Surrogate-model predictions

I4/mcm TiSb2(110) on P3221 SiO2(10-10) | surrogate r2SCAN+rVV10 (remark: this method failed a lab check: work of separation) | interfacial work of separation: 2.23 J/m²